Q: What does ML-HSE06 + spin-orbit coupling give for the GeSn (Sn fraction 0.0625)/GaAs0.5P0.375Sb0.125 interface, (001) orientation, at the in-plane lattice constant of GaAs0.25P0.75 (remark: this method failed a lab check)?
A: The hole barrier from Ge0.9375Sn0.0625 into GaAs0.5P0.375Sb0.125 is 0.70 eV.

Q: What does ML-HSE06 + spin-orbit coupling give for the GaAsSb (Sb fraction 0.5)/In0.25Al0.75As0.6875Sb0.3125 interface, (110) orientation, at the in-plane lattice constant of In0.5625Al0.4375As (remark: this method failed a lab check)?
A: The hole barrier from GaAs0.5Sb0.5 into In0.25Al0.75As0.6875Sb0.3125 is 0.41 eV.

Q: What does ML-HSE06 + spin-orbit coupling give for Zn0.0625Cd0.4375Mg0.5Se/Hg0.6875Mg0.3125Te on ZnTe(001) (remark: this method failed a lab check)?
A: The hole barrier from Zn0.0625Cd0.4375Mg0.5Se into Hg0.6875Mg0.3125Te is -1.43 eV.

Task: estimate the ML-HSE06 + spin-orbit coupling result for Hg0.6875Mg0.3125Se/In0.5Ga0.5As on GaSb(001) (remark: this method failed a lab check).
Answer: hole barrier from Hg0.6875Mg0.3125Se into In0.5Ga0.5As -0.61 eV

Task: estimate the ML-HSE06 + spin-orbit coupling result for In0.9375Ga0.0625As0.6875P0.3125/In0.125Al0.875As on AlAs0.3125Sb0.6875(001) (remark: this method failed a lab check).
Answer: hole barrier from In0.9375Ga0.0625As0.6875P0.3125 into In0.125Al0.875As 0.13 eV

Q: What does ML-HSE06 + spin-orbit coupling give for the AlGaAs (Al fraction 0.4375)/GaAsSb (Sb fraction 0.1875) interface, (001) orientation, at the in-plane lattice constant of InP (remark: this method failed a lab check)?
A: The hole barrier from Al0.4375Ga0.5625As into GaAs0.8125Sb0.1875 is -0.36 eV.

Q: What does ML-HSE06 + spin-orbit coupling give for the InAlAs (In fraction 0.5625)/Al0.4375Ga0.5625As0.3125Sb0.6875 interface, (001) orientation, at the in-plane lattice constant of InP (remark: this method failed a lab check)?
A: The hole barrier from In0.5625Al0.4375As into Al0.4375Ga0.5625As0.3125Sb0.6875 is -0.66 eV.

Task: estimate the ML-HSE06 + spin-orbit coupling result for the MgS/ZnSSe (Se fraction 0.9375) interface, (110) orientation, at the in-plane lattice constant of MgS0.9375Te0.0625 (remark: this method failed a lab check).
Answer: hole barrier from MgS into ZnS0.0625Se0.9375 -1.58 eV

Q: What does ML-HSE06 + spin-orbit coupling give for the InAlSb (In fraction 0.1875)/In0.3125Al0.625Ga0.0625As interface, (001) orientation, at the in-plane lattice constant of In0.125Al0.875Sb (remark: this method failed a lab check)?
A: The hole barrier from In0.1875Al0.8125Sb into In0.3125Al0.625Ga0.0625As is 0.24 eV.

Q: What does ML-HSE06 + spin-orbit coupling give for the InGaAs (In fraction 0.875)/InAlAs (In fraction 0.6875) interface, (001) orientation, at the in-plane lattice constant of GaAs (remark: this method failed a lab check)?
A: The hole barrier from In0.875Ga0.125As into In0.6875Al0.3125As is 0.22 eV.

Task: estimate the ML-HSE06 + spin-orbit coupling result for In0.125Ga0.875As0.1875Sb0.8125/In0.125Al0.875As0.25Sb0.75 on In0.25Al0.75Sb(001) (remark: this method failed a lab check).
Answer: hole barrier from In0.125Ga0.875As0.1875Sb0.8125 into In0.125Al0.875As0.25Sb0.75 0.43 eV

Q: What does ML-HSE06 + spin-orbit coupling give for the InGaAs (In fraction 0.1875)/AlGaAs (Al fraction 0.25) interface, (001) orientation, at the in-plane lattice constant of AlP0.8125Sb0.1875 (remark: this method failed a lab check)?
A: The hole barrier from In0.1875Ga0.8125As into Al0.25Ga0.75As is 0.24 eV.

Q: What does ML-HSE06 + spin-orbit coupling give for the InAs0.375P0.3125Sb0.3125/In0.125Ga0.875As0.125Sb0.875 interface, (110) orientation, at the in-plane lattice constant of InAs (remark: this method failed a lab check)?
A: The hole barrier from InAs0.375P0.3125Sb0.3125 into In0.125Ga0.875As0.125Sb0.875 is -0.33 eV.

Q: What does ML-HSE06 + spin-orbit coupling give for the AlAsSb (Sb fraction 0.875)/In0.0625Al0.25Ga0.6875Sb interface, (110) orientation, at the in-plane lattice constant of InAs (remark: this method failed a lab check)?
A: The hole barrier from AlAs0.125Sb0.875 into In0.0625Al0.25Ga0.6875Sb is -0.46 eV.

Q: What does ML-HSE06 + spin-orbit coupling give for the ZnCdSe (Zn fraction 0.1875)/In0.25Al0.625Ga0.125As interface, (001) orientation, at the in-plane lattice constant of Zn0.125Cd0.875Se (remark: this method failed a lab check)?
A: The hole barrier from Zn0.1875Cd0.8125Se into In0.25Al0.625Ga0.125As is -0.70 eV.

Q: What does ML-HSE06 + spin-orbit coupling give for In0.875Ga0.125As/In0.8125Al0.1875As on GaAs(001) (remark: this method failed a lab check)?
A: The hole barrier from In0.875Ga0.125As into In0.8125Al0.1875As is 0.12 eV.